Q: What does ML-r²SCAN give for ordered AgTe0.5S1.5 (P21/c)?
A: The shear-wave speed c_s is 1.46 km/s.

Q: What does ML-r²SCAN give for CaCrSi2 (Cmcm)?
A: The shear-wave speed c_s is 4.03 km/s.

Q: What does ML-r²SCAN give for La2Au4Ga3Sc intermetallic (P-4m2)?
A: The shear-wave speed c_s is 1.75 km/s.

Q: What does ML-r2SCAN+U give for CaMgNi(AsO4)2 (P1)?
A: The shear-wave speed c_s is 3.33 km/s.

Q: What does ML-r²SCAN give for Sc3Os intermetallic (Pnma)?
A: The shear-wave speed c_s is 2.41 km/s.

Q: What does ML-r²SCAN give for Ba2N2At (C2/c)?
A: The shear-wave speed c_s is 1.78 km/s.

Task: estimate the ML-r²SCAN result for Na2Ba4Sn7Sb2O24 (P-1).
Answer: shear-wave speed c_s 2.93 km/s

Q: What does ML-r²SCAN give for ScRuSi2 (Pnma)?
A: The shear-wave speed c_s is 3.92 km/s.

Q: What does ML-r²SCAN give for La3Os intermetallic (Pnma)?
A: The shear-wave speed c_s is 1.33 km/s.

Q: What does ML-r²SCAN give for Ca2NaFeO3Se (Cmc21)?
A: The shear-wave speed c_s is 2.98 km/s.

Task: estimate the ML-r²SCAN result for CrTi6Rh intermetallic (P4/mmm).
Answer: shear-wave speed c_s 2.80 km/s

Q: What does ML-r²SCAN give for Sc14ZrIn intermetallic (Amm2)?
A: The shear-wave speed c_s is 3.07 km/s.

Q: What does ML-r2SCAN+rVV10 give for barium iridium antimonide (BaIrSb) (P4/nmm)?
A: The shear-wave speed c_s is 1.46 km/s.

Q: What does ML-r²SCAN give for lanthanum palladium aluminum silicide (LaPd2Al4Si) (P4/nmm)?
A: The shear-wave speed c_s is 3.14 km/s.

Q: What does ML-r²SCAN give for BaC5Al2 (Immm)?
A: The shear-wave speed c_s is 4.39 km/s.

Q: What does ML-r2SCAN+rVV10 give for C16H11Cl4KO6 (P-1)?
A: The shear-wave speed c_s is 1.80 km/s.

Q: What does ML-r²SCAN give for YZrCo6 intermetallic (Pccn)?
A: The shear-wave speed c_s is 2.30 km/s.

Task: estimate the ML-r²SCAN result for Cu2CoPd intermetallic (P4/mmm).
Answer: shear-wave speed c_s 2.45 km/s

Task: estimate the ML-r²SCAN result for MnNb2Rh9 intermetallic (P4/mmm).
Answer: shear-wave speed c_s 3.53 km/s

Q: What does ML-r²SCAN give for Ca4AgCu intermetallic (P4/mmm)?
A: The shear-wave speed c_s is 2.14 km/s.

Q: What does ML-r²SCAN give for Sm2Al4Os4Au intermetallic (Cmm2)?
A: The shear-wave speed c_s is 2.46 km/s.

Q: What does ML-r²SCAN give for calcium niobium arsenide (CaNb2As2) (I4/mmm)?
A: The shear-wave speed c_s is 2.44 km/s.

Task: estimate the ML-r²SCAN result for Tb2TeCu3 (R-3m).
Answer: shear-wave speed c_s 1.84 km/s

Task: estimate the ML-r²SCAN result for magnesium nickel antimonide (MgNi4Sb3) (P4/mmm).
Answer: shear-wave speed c_s 1.97 km/s

Q: What does ML-r²SCAN give for Sc3Fe4Al intermetallic (P-3m1)?
A: The shear-wave speed c_s is 3.19 km/s.

Q: What does ML-r²SCAN give for Sr5Pd4 (C2/m)?
A: The shear-wave speed c_s is 1.75 km/s.

Task: estimate the ML-r²SCAN result for Al9ZnAu2 intermetallic (I4/mmm).
Answer: shear-wave speed c_s 2.39 km/s

Q: What does ML-r²SCAN give for Ir3VPd2 intermetallic (P4/mmm)?
A: The shear-wave speed c_s is 2.70 km/s.

Q: What does ML-r2SCAN+rVV10 give for MnFePbSe2O8 (C2/m)?
A: The shear-wave speed c_s is 2.32 km/s.

Q: What does ML-r²SCAN give for CaLaMg2Zn4Mo3Pd (P1)?
A: The shear-wave speed c_s is 2.38 km/s.

Task: estimate the ML-r²SCAN result for indium iron rhodium selenide (In2FeRh7Se16) (F-43m).
Answer: shear-wave speed c_s 1.85 km/s

Q: What does ML-r²SCAN give for Ca4Y2SiSb (P4/mmm)?
A: The shear-wave speed c_s is 2.87 km/s.